# Neural-network predictions for known or invented materials (not first-principles results)

With ML-r2SCAN+rVV10, we obtain for SrAg₅(101̄0) [P6/mmm] deposited on Nd(0001) [P6₃/mmc] (remark: this method failed a lab check) a work of separation of 2.2 J/m².
With ML-r2SCAN meta-GGA, we obtain for trigonal Fe₄Ga₇Al (P3₁12) a formation energy of 0.0 eV/atom.
Calculations on MoO₂(100) [P4₂/mnm] on a Ba₂ZnBi₂(010) [Ibam] substrate with ML-r2SCAN+rVV10 with HSE06 band edges (remark: this method failed a lab check) yield an electron barrier of 0.5 eV.
With ML-r2SCAN with HSE06 band edges, we obtain for TiPt8 on ZnO(000-1) (remark: this method failed a lab check) an electron barrier of 0.3 eV.
With ML-r2SCAN meta-GGA, we obtain for a neutral vacant barium site in monoclinic Co₅Ba₂P₄ (C2/m) (in the barium-rich limit) a formation energy of 2.6 eV.
With ML-r2SCAN+rVV10 with HSE06 band edges, we obtain for monolayer WSSe (S side down) on AuIn2(111) (remark: this method failed a lab check) an electron barrier of 0.4 eV.
With ML-r2SCAN+rVV10, we obtain for Pnma CaTiO3(100) on C2/c Ba2ZnO3(001) (remark: this method failed a lab check) a work of separation of 1.5 J/m².
With ML-r2SCAN+rVV10, we obtain for the monolayer MoSSe (S side down)/Sb(011̄2) interface a unrelaxed work of separation of 0.4 J/m².
Calculations on monoclinic C₁₆H₁₀AgIN₂O₄ (Pc) with ML-r2SCAN+rVV10 yield an electron effective mass of 6 m_e.
Calculations on the (100) surface of Mn3FeCo4Sb2 (I4/mmm) with ML-r2SCAN+rVV10 yield a surface energy of 1.8 J/m2.
Calculations on orthorhombic InRhNi₂ (Cmcm) with ML-r2SCAN meta-GGA yield a plasma frequency of 4.0 eV.
With ML-r2SCAN+rVV10, we obtain for a-Ni₀.₅₁Te₀.₃₆Sn₀.₁₃ (remark: a learned potential made the glass) a Young's modulus of 47 GPa.
With ML-r2SCAN meta-GGA, we obtain for monoclinic NbTa₃Ge₂C₂N₄ (Pm) a bulk modulus of 245 GPa.
With ML-r2SCAN with HSE06's shift, we obtain for a-Pb₀.₃₉Zr₀.₃₄Nb₀.₂₇O₁.₇₅ (remark: a learned potential made the glass; this method failed a lab check) a predicted Tauc gap of 3.7 eV.
With ML-r2SCAN meta-GGA, we obtain for orthorhombic GaSn₂Sr (Cmcm) a plasma frequency of 4.9 eV.
With an ML model of a dielectric-dependent hybrid with spin–orbit coupling, we obtain for the KSbO₃/YInO₃ heterojunction, pseudomorphic on SrTiO₃(001) (remark: this method failed a lab check) an electron barrier from the first layer into the second of 3.9 eV.